Surrogate-model predictions

With ML-predicted r2SCAN+rVV10, we obtain for Fm-3m BaF2(110) on F-43m CuI(110) a work of separation of 0.41 J/m².
With ML-predicted r2SCAN+rVV10, we obtain for fcc Ag(100)/rhombohedral Ti₈C₅(011̄2) a work of separation of 2.08 J/m².
Calculations on P4/mbm RbAlF4(001) on I4/mmm BaO2(001) with ML-predicted r2SCAN+rVV10 yield a work of separation of 0.15 J/m².
Calculations on orthorhombic CaTi₂O₄(001)/tetragonal ZrO₂(100) with ML-predicted r2SCAN+rVV10 (remark: this method failed a lab check: work of separation) yield a work of separation of 1.75 J/m².
Calculations on P4/nmm TaMoN(001) on F-43m GaSb(100) with ML-predicted r2SCAN+rVV10 (remark: this method failed a lab check: work of separation) yield a work of separation of 1.3 J/m².
Calculations on I4/mmm Ba2SnO4(001) on Fd-3m Ge(110) with ML-predicted r2SCAN+rVV10 yield a work of separation of 0.63 J/m².
Calculations on tetragonal AgGaS₂(101)/tetragonal MgSiAs₂(101) with ML-predicted r2SCAN+rVV10 yield a work of separation of 0.81 J/m².
Calculations on hexagonal Ta₂AlC(0001)/hexagonal Tc(101̄0) with ML-predicted r2SCAN+rVV10 yield a work of separation of 5.94 J/m².
Calculations on monoclinic NbAs₂(101̄)/trigonal SrGeTeO₆(0001) with ML-predicted r2SCAN+rVV10 (remark: this method failed a lab check: work of separation) yield a work of separation of 0.52 J/m².
Calculations on orthorhombic HfSi₂(010)/tetragonal Ba₂CaWO₆(110) with ML-predicted r2SCAN+rVV10 (remark: this method failed a lab check: work of separation) yield a work of separation of 1.84 J/m².
With ML-predicted r2SCAN+rVV10, we obtain for marcasite-type NiSb₂(010)/hexagonal BN(0001) (remark: this method failed a lab check: work of separation) a work of separation of 0.32 J/m².
With ML-predicted r2SCAN+rVV10, we obtain for B2 TiRe(100)/hexagonal VP(101̄0) a work of separation of 4.59 J/m².
Calculations on γ′-Cu₃Al(001)/monoclinic Ga₂Se₃(010) with ML-predicted r2SCAN+rVV10 (remark: this method failed a lab check: work of separation) yield a work of separation of 1.07 J/m².
Calculations on C2/m NbAs2(001) on P212121 BaGeO3(001) with ML-predicted r2SCAN+rVV10 (remark: this method failed a lab check: work of separation) yield a work of separation of 1.3 J/m².
With ML-predicted r2SCAN+rVV10, we obtain for the Rh(001)–Sn-ended 211 MAX-type Zr₂SnC(0001) interface (remark: this method has passed no lab check, and failed one on pairs that react) a work of separation of 4.05 J/m².
With ML-predicted r2SCAN+rVV10, we obtain for P-3m1 HfTe2(0001) on P2/c ZnWO4(110) (remark: this method failed a lab check: work of separation) a work of separation of 0.38 J/m².
Calculations on the Ta(110)–ζ-Fe2N-type Mo₂C(101) interface with ML-predicted r2SCAN+rVV10 (remark: this method has passed no lab check, and failed one on pairs that react) yield a work of separation of 4.95 J/m².
With ML-predicted r2SCAN+rVV10, we obtain for perovskite Ti₃AlC(100)/monoclinic Ir₄Si₅(001) a work of separation of 3.55 J/m².
Calculations on P213 CoSi(110) on Pnma SnS(100) with ML-predicted r2SCAN+rVV10 (remark: this method failed a lab check: work of separation) yield a work of separation of 0.77 J/m².
With ML-predicted r2SCAN+rVV10, we obtain for fcc Rh(111)/orthorhombic Cu₂SnTe₃(101) a work of separation of 2.04 J/m².
Calculations on tetragonal FePt(101)/trigonal SrSb₂O₆(112̄0) with ML-predicted r2SCAN+rVV10 (remark: this method failed a lab check: work of separation) yield a work of separation of 1.98 J/m².
Calculations on Pm-3n W(111) on R-3m Ti8C5(0001) with ML-predicted r2SCAN+rVV10 yield a work of separation of 5.3 J/m².
Calculations on WC-type ZrTe(101̄0)/C15 YPt₂(100) with ML-predicted r2SCAN+rVV10 yield a work of separation of 1.52 J/m².
Calculations on orthorhombic GeSe(001)/cubic BaF₂(111) with ML-predicted r2SCAN+rVV10 yield a work of separation of 0.19 J/m².
Calculations on rhombohedral MgPSe₃(0001)/hexagonal GaN(0001)A with ML-predicted r2SCAN+rVV10 yield a work of separation of 1.07 J/m².
Calculations on Fm-3m LaH2(111) on Fd-3m LaNi2(111) with ML-predicted r2SCAN+rVV10 yield a work of separation of 1.4 J/m².
Calculations on bcc Li(100)/tetragonal Nb₄N₅(001) with ML-predicted r2SCAN+rVV10 yield a work of separation of 2.03 J/m².
With ML-predicted r2SCAN+rVV10, we obtain for hexagonal Mg(0001)/perovskite NdScO₃(001) (remark: this method failed a lab check: work of separation) a work of separation of 1.06 J/m².
With ML-predicted r2SCAN+rVV10, we obtain for Fe(110) on ZnF2(100) (rutile structure) (remark: this method has passed no lab check, and failed one on pairs that react) a work of separation of 1.31 J/m².
Calculations on P63/mmc Co(0001) on Pm-3m TbZn(110) with ML-predicted r2SCAN+rVV10 yield a work of separation of 3.38 J/m².
With ML-predicted r2SCAN+rVV10, we obtain for hexagonal HfB₂(101̄1)/orthorhombic Cu₂GeTe₃(010) a work of separation of 1.67 J/m².
With ML-predicted r2SCAN+rVV10, we obtain for monoclinic TaSb₂(101̄)/fcc Ag(100) a work of separation of 1.35 J/m².